Estimated by a model fitted to DFT

According to surrogate r2SCAN+rVV10, CrB-type tantalum monoboride (111)/orthorhombic GaO2H(100) (remark: this method failed a lab check: work of separation) has a work of separation of 1.4 J/m². According to surrogate r2SCAN+rVV10, Fm-3m Pb(100) on Im-3m Na(111) has a work of separation of 0.9 J/m². According to surrogate r2SCAN+rVV10, hexagonal Ti2AlC(0001)/D022 NbGa3(112) has a work of separation of 4 J/m². According to surrogate r2SCAN+rVV10, Al(001) on PbWO4(001) (scheelite structure) (remark: this method failed a lab check: a work of adhesion's change between two substrates) has a work of separation of 0.9 J/m². At the surrogate r2SCAN+rVV10 level, trigonal lanthanum oxyselenide (01-11)/cubic sodium sulfide (111) shows a work of separation of 0.4 J/m². At the surrogate r2SCAN+rVV10 level, Zr-terminated strontium zirconate (101) (orthorhombic perovskite structure) with a beryllium(0001) overlayer (remark: this method failed a lab check: a work of adhesion's change between two substrates) shows a work of separation of 1.3 J/m². According to surrogate r2SCAN+rVV10, hexagonal hafnium(10-10)/rhombohedral sodium lutetium sulfide (0001) (remark: this method failed a lab check: work of separation) has a work of separation of 0.8 J/m². At the surrogate r2SCAN+rVV10 level, P63/mcm Ti5Si3(10-11) on I41/amd TbPO4(100) (remark: this method failed a lab check: work of separation) shows a work of separation of 1.5 J/m². According to surrogate r2SCAN+rVV10, cubic potassium hexafluorosilicate (111)/hexagonal gallium nitride (0001)B has a work of separation of 0.7 J/m². At the surrogate r2SCAN+rVV10 level, tetragonal barium tritelluride (001)/defect chalcopyrite zinc aluminum selenide (001) shows a work of separation of 0.4 J/m². According to surrogate r2SCAN+rVV10, cubic LaNi2(111)/stannite Cu2CdSnTe4(001) (remark: this method failed a lab check: work of separation) has a work of separation of 2.1 J/m². At the surrogate r2SCAN+rVV10 level, tungsten trioxide (−101) (monoclinic tungsten trioxide structure) with a cobalt(0001) overlayer (remark: this method failed a lab check: a work of adhesion's change between two substrates) shows a work of separation of 1 J/m². According to surrogate r2SCAN+rVV10, cubic iridium(111)/hexagonal manganese antimonide (10-11) has a work of separation of 3.3 J/m². According to surrogate r2SCAN+rVV10, orthorhombic Nb3B4(101)/silica(001) (I-42d) (remark: this method failed a lab check: work of separation) has a work of separation of 2.2 J/m². According to surrogate r2SCAN+rVV10, cubic lanthanum tristannide (110)/L21 Co2FeAl(110) has a work of separation of 2.4 J/m². According to surrogate r2SCAN+rVV10, Pm-3m NbRh3(111) on P63/mmc Ta4AlC3(0001) has a work of separation of 5.4 J/m².